About these data: all values are estimated by a machine-learned model of the named method and are neither calculated nor measured. Some random noise has been added.

Estimated interstitial trapping energy (energy before capture minus energy after, neutral charge states throughout) for the vacancy-centred BiV cluster in Ge (Fd-3m) after capturing N at an interstitial site (ML-predicted HSE06): 2.92 eV.
Question: For the complex formed when the Ru interstitial joins the dopant-decorated vacancy Te3V in Ge (Fd-3m), what is the interstitial trapping energy (energy before capture minus energy after, neutral charge states throughout) in ML-predicted HSE06? Answer: 1.3 eV.
We report the ML-predicted HSE06 pair stabilization energy (energy saved by combining two neutral defects into a neutral complex) for Re on the Ge sublattice and Pd at a site normally held by Ge on neighbouring sites in SiGe, ordered as zinc blende (the real alloy is random) as 0.4 eV.
ML-predicted HSE06 defect-defect binding energy for SiGe, ordered as zinc blende (the real alloy is random) with the Hf_i defect sitting right next to In substituting for Si (remark: all defects neutral): 1.64 eV.
As for a complex of interstitial Cr and B on the Si sublattice at nearest-neighbour separation in SiGe, ordered as zinc blende (the real alloy is random), the neutral-pair binding energy (positive when the pair is more stable than its separate neutral parts) with ML-predicted HSE06 comes out at about 1.53 eV.
With exchange and correlation described by ML-predicted HSE06, the cluster binding energy (isolated neutral vacancy and dopants minus the neutral cluster) for a dopant-vacancy complex of composition C2N2V in silicon is 6.2 eV.
Checked the ML-predicted HSE06 binding energy (energy released when two neutral defects form a neutral pair) for the nearest-neighbour configuration of Au on the Ge sublattice and the Zr_i defect in germanium and got 1.52 eV.
Evaluating the interstitial trapping energy for an interstitial Cu atom added to the vacancy-dopant cluster AlV in Si (remark: all defects neutral) with ML-predicted HSE06 gives 2.9 eV.
Evaluating the overall binding energy for a cluster of two Se and two In substituted next to a vacancy in Si (remark: all defects neutral) with ML-predicted HSE06 gives about 7.9 eV.
For reference, the ML-predicted HSE06 pair binding energy for SiGe, ordered as zinc blende (the real alloy is random) with the V_Si defect sitting right next to O on the Si sublattice (remark: all defects neutral) is 1.86 eV.
Modelling the first-neighbour pair formed by an interstitial Ag atom and an interstitial Cu atom in SiGe with ML-predicted HSE06, one finds that the binding energy (separated minus paired, all defects neutral) is 0.37 eV.
ML-predicted HSE06 puts the defect-pair binding energy for a complex of a single Cr atom replacing Si and one Fe atom in place of a host Ge atom at nearest-neighbour separation in SiGe (remark: all defects neutral) at about 1.52 eV.
Checked the ML-predicted HSE06 binding energy (cost of moving the two defects far apart, all species neutral) for one Mn atom in an interstitial position next to one Na atom in an interstitial position in SiGe and got about 0.9 eV.
The pairwise binding energy that ML-predicted HSE06 assigns to substitutional Na on the Ge site with a single Ta atom replacing Ge as its nearest neighbour in SiGe, ordered as zinc blende (the real alloy is random) (remark: all defects neutral) is 1.6 eV.
In the case of Pt at a site normally held by Si in the first coordination shell of one Y atom in place of a host Si atom in SiGe, ordered as zinc blende (the real alloy is random), the pair stabilization energy (energy saved by combining two neutral defects into a neutral complex) from ML-predicted HSE06 is 0.9 eV.
